# Predictions of a model fitted to DFT for known or invented materials (not first-principles results)

Crystal  Space group  Method  States at Fermi level [per eV per atom]
Ta2SbSe2  P2_1/m, #11  ML-r2SCAN+rVV10  0.394